{"formula": "ZnTe", "sg": "P63mc", "case": "Ag on Zn's site", "xc": "an ML model of the study of a defect (r2SCAN, against HSE06's band edges, with one trapped carrier's self-interaction removed)", "remark": "further charges may be stable", "energy of formation of the defect with the Fermi energy at the gap centre, in the growth limit that favours it [eV]": -0.20}
{"formula": "amorphous SiO2/HfO2 interface modified by an oxide layer of 50 at.% Cs and 50 at.% Zr on a cation basis", "xc": "ML-r2SCAN", "remark": "a learned potential made the glass; this method failed a lab check; the HfO2 is largely crystalline", "ΔV_th [V]": -1.140}
{"formula": "CuAu (101) in contact with molybdenum disilicide-type WSi2 (110)", "xc": "ML-r2SCAN+rVV10", "remark": "this method failed a lab check", "work of separation (WoS) [J/m^2]": 2.81}
{"formula": "amorphous Ga42In28Zn16Sn14 oxide", "xc": "ML-r2SCAN+rVV10", "remark": "a learned potential made the glass", "energy of formation from the elements [eV/atom]": -1.84}
{"formula": "Mn6AlGe", "sg": "Cmmm", "xc": "ML-r2SCAN", "B_0 [GPa]": 88}
{"formula": "bilayer CuNi2S2", "xc": "ML-r2SCAN+rVV10", "remark": "this method failed a lab check", "interlayer separation energy [J/m^2]": 0.436}
{"formula": "ZnCrO4", "sg": "P2/c, No. 13", "case": "Cr-on-Zn antisite defect (CrZn)", "xc": "ML-r2SCAN with HSE06 band edges", "remark": "further charges may be stable", "(+/0) defect level above the top of the valence band [eV]": 2.25}
{"formula": "Ba2La3Te3S3", "sg": "I4cm", "xc": "ML-r2SCAN+rVV10", "G [GPa]": 26.6}
{"formula": "Pd4Pt5", "sg": "I4/mmm, No. 139", "xc": "ML-r2SCAN", "predicted E_gap [eV]": 0.00}
{"formula": "Y3TaN4", "sg": "C2/m, No. 12", "case": "interchange of one Ta atom and one Y atom, charge: 0", "xc": "ML-r2SCAN", "antisite pair formation energy (nearby sites) [eV]": 0.70}
{"formula": "cubic ZnTe (110) grown on orthorhombic PbZrO3 (100), coincidence cell 2", "xc": "ML-r2SCAN+rVV10 with HSE06 band edges", "valence-band offset (ZnTe minus PbZrO3) [eV]": 0.80}
{"formula": "NiZrF6", "sg": "C2/m, No. 12", "xc": "ML-r2SCAN+U+rVV10", "hole eff. mass [m₀]": 15.1}
{"formula": "Si", "sg": "Cmcm, No. 63", "case": "substitutional As (AsSi)", "xc": "ML-r2SCAN with HSE06 band edges", "remark": "further charges may be stable", "(+/0) defect level above the top of the valence band [eV]": 1.00}
{"formula": "ScAl2Zn3SbO9", "sg": "R3m, No. 160", "xc": "ML-r2SCAN", "G [GPa]": 55}
{"formula": "Sc2InAl2(101) slab", "sg": "P4/mbm, No. 127", "xc": "ML-r2SCAN", "work function Φ [eV]": 3.96}
{"formula": "KSr3Li2B3O9", "sg": "P1, No. 1", "xc": "ML-r2SCANh", "predicted E_gap [eV]": 5.81}